| compound | symmetry | functional | remark | result |
|---|---|---|---|---|
| zircon-type EuCrO4 | - | ML-HSE06 hybrid DFT | - | predicted energy gap 0.38 eV |
| amorphous Zr59Si27Nb14 oxide | - | ML-r2SCAN+rVV10 | a learned potential made the glass | tensile modulus 104 GPa |
| NaCaZrSbO6(110) surface | No. 129 | ML-r2SCAN meta-GGA | - | surface energy 1.30 J/m2 |
| ordered Cd0.5Hg0.5S | No. 26 | ML-HSE06 hybrid DFT | - | predicted energy gap 1.31 eV |